Estimates, from a fitted model

For each compound: ML-estimated formation enthalpy [eV/atom]; ML-estimated bulk modulus K [GPa]
FeN₀.₄₅₅O₀.₄₅₅ -0.73 180
CeB₂ -0.70 143
LiH₂BrSe -0.76 14.9
Ru₇Ge (space group I4/mmm, no. 139) -0.03 282
Al₂Rh -0.82 149
Tb₃ClO₄ -3.72 106
DyCdGa₃F₁₄ -3.14 58
Ba2NaZnC2N5 -0.69 58
Au2Pt 0.02 209
H₃Sb₂Cl₉ -0.75 9.9
Sm3ScO6 -3.85 151
Tl₃Pt -0.13 58
Lu₂Ge₃ -0.73 90
LaPO3 (space group Pnma) -3.23 102
Be₀.₂₁₈₄Mg₂.₅₁₁₆Al₀.₁₈P₂ -0.78 62
Mg3Cr2Sn7 -0.11 63